Surrogate-model predictions

At the estimated r2SCAN+rVV10 level, a tetragonal TaAs(103)/bcc Na(110) stack shows a work of separation (WoS) of 1.2 J m⁻².
At the estimated r2SCAN+rVV10 level, a cubic Ir(100)/tetragonal AgAlSe2(110) stack (remark: this method failed a lab check: work of separation) shows a work of separation (WoS) of 2.7 J m⁻².